Surrogate-model predictions

| Crystal | Theory | Remark | Result |
|---|---|---|---|
| Pm-3m Cu3Au(100) on Pbcn V2C(110) | ML-predicted r2SCAN+rVV10 | - | interface separation energy 4.07 J m⁻² |
| YCu$_{5}$(0001) (P6/mmm) on Er(0001) (P6$_{3}$/mmc) | ML-predicted r2SCAN+rVV10 | - | interface separation energy 3.19 J m⁻² |
| Pm-3m TbZn(100) on Fd-3m C(110) | ML-predicted r2SCAN+rVV10 | this method failed a lab check: work of separation | interface separation energy 4.75 J m⁻² |
| CoPt(100) (P4/mmm) on Th$_{3}$Sb$_{4}$(110) (I$\bar{4}$3d) | ML-predicted r2SCAN+rVV10 | this method failed a lab check: work of separation | interface separation energy 3.2 J m⁻² |
| Ti$_{3}$InN(111) (Pm$\bar{3}$m) on Nb$_{2}$C(201) (Pnma) | ML-predicted r2SCAN+rVV10 | - | interface separation energy 4.22 J m⁻² |
| ZrB$_{12}$(100) (Fm$\bar{3}$m) on Ca$_{2}$Sn(001) (Pnma) | ML-predicted r2SCAN+rVV10 | this method failed a lab check: work of separation | interface separation energy 2.08 J m⁻² |
| Re(0001) on Ti-ended Ti2AlN(0001) (211 MAX structure) | ML-predicted r2SCAN+rVV10 | this method has passed no lab check, and failed one on pairs that react | work of interfacial separation per unit area 5.55 J m⁻² |
| Pnma TiB(001) on I41/a HfGeO4(001) | ML-predicted r2SCAN+rVV10 | this method failed a lab check: work of separation | interface separation energy 2.24 J m⁻² |
| P63/mmc Mg(10-10) on I-42m V3S(110) | ML-predicted r2SCAN+rVV10 | - | interface separation energy 1.88 J m⁻² |
| SrY$_{2}$O$_{4}$(001) (Pnma) on AlF$_{3}$(01$\bar{1}$2) (R$\bar{3}$c) | ML-predicted r2SCAN+rVV10 | - | interface separation energy 1.28 J m⁻² |
| SiO$_{2}$(10$\bar{1}$0) (P3$_{2}$21) on NaLuS$_{2}$(10$\bar{1}$4) (R$\bar{3}$m) | ML-predicted r2SCAN+rVV10 | - | interface separation energy 1.4 J m⁻² |
| Xe(111) (Fm$\bar{3}$m) on HfO$_{2}$(111) (Fm$\bar{3}$m) | ML-predicted r2SCAN+rVV10 | - | interface separation energy 0.19 J m⁻² |
| Ni$_{3}$Se$_{2}$(10$\bar{1}$1) (R32) on Co$_{2}$MnSi(110) (Fm$\bar{3}$m) | ML-predicted r2SCAN+rVV10 | - | interface separation energy 2.04 J m⁻² |
| CuAl$_{2}$(110) (I4/mcm) on FeSe$_{2}$(001) (Pnnm) | ML-predicted r2SCAN+rVV10 | this method failed a lab check: work of separation | interface separation energy 1.91 J m⁻² |
| Sc$_{3}$InN(110) (Pm$\bar{3}$m) on Hf$_{2}$Te(001) (C2/m) | ML-predicted r2SCAN+rVV10 | - | interface separation energy 1.38 J m⁻² |
| Rh(110) (Fm$\bar{3}$m) on Sr$_{4}$P$_{2}$O(001) (I4/mmm) | ML-predicted r2SCAN+rVV10 | this method failed a lab check: work of separation | interface separation energy 2.28 J m⁻² |
| SrAs(10$\bar{1}$0) (P$\bar{6}$2m) on AgScO$_{2}$(0001) (R$\bar{3}$m) | ML-predicted r2SCAN+rVV10 | - | interface separation energy 2.13 J m⁻² |
| R-3c LaAlO3(11-20) on P21/c LaTaO4(001) | ML-predicted r2SCAN+rVV10 | - | interface separation energy 1.76 J m⁻² |
| Nb$_{2}$Se(100) (C2/m) on WSi$_{2}$(101) (I4/mmm) | ML-predicted r2SCAN+rVV10 | - | interface separation energy 2.21 J m⁻² |
| Zn(0001) (P6$_{3}$/mmc) on TiB(101) (Pnma) | ML-predicted r2SCAN+rVV10 | - | interface separation energy 3.2 J m⁻² |
| I4/mcm CuAl2(110) on Fm-3m Cs2PtCl6(111) | ML-predicted r2SCAN+rVV10 | this method failed a lab check: work of separation | interface separation energy 0.65 J m⁻² |
| Cr(110)/TaN-terminated TaN(0001) (ε-TaN structure) interface | ML-predicted r2SCAN+rVV10 | this method has passed no lab check, and failed one on pairs that react | work of interfacial separation per unit area 3.61 J m⁻² |
| Pnma PtGe(101) on Pm-3m Fe4N(110) | ML-predicted r2SCAN+rVV10 | - | interface separation energy 3.61 J m⁻² |
| Pm-3m SrHg(100) on P6/mmm TaB2(10-11) | ML-predicted r2SCAN+rVV10 | - | interface separation energy 1.87 J m⁻² |
| Pm-3m HfRu(100) on Pm-3m RbCaF3(100) | ML-predicted r2SCAN+rVV10 | this method failed a lab check: work of separation | interface separation energy 1.45 J m⁻² |
| Mg$_{3}$Nb$_{6}$O$_{11}$(10$\bar{1}$0) (P$\bar{3}$m1) on MoO$_{3}$(100) (Pnma) | ML-predicted r2SCAN+rVV10 | - | interface separation energy 1.93 J m⁻² |
| TiH$_{2}$(101) (I4/mmm) on ZnGa$_{2}$Se$_{4}$(001) (I$\bar{4}$) | ML-predicted r2SCAN+rVV10 | this method failed a lab check: work of separation | interface separation energy 1.09 J m⁻² |
| Rb$_{2}$PtS$_{2}$(001) (Immm) on YAlO$_{3}$(001) (Pnma) | ML-predicted r2SCAN+rVV10 | - | interface separation energy 0.35 J m⁻² |
| Hf$_{5}$Si$_{3}$(10$\bar{1}$1) (P6$_{3}$/mcm) on MgAl$_{2}$O$_{4}$(110) (Fd$\bar{3}$m) | ML-predicted r2SCAN+rVV10 | this method failed a lab check: work of separation | interface separation energy 1.64 J m⁻² |
| TiGe$_{2}$(111) (Fddd) on PbTiO$_{3}$(100) (P4mm) | ML-predicted r2SCAN+rVV10 | this method failed a lab check: work of separation | interface separation energy 0.69 J m⁻² |
| I4/m Zr5Te4(100) on I-42d CuGaSe2(110) | ML-predicted r2SCAN+rVV10 | this method failed a lab check: work of separation | interface separation energy 0.9 J m⁻² |
| P4/mmm K2PtCl4(001) on R-3c Ga2O3(10-11) | ML-predicted r2SCAN+rVV10 | - | interface separation energy 0.42 J m⁻² |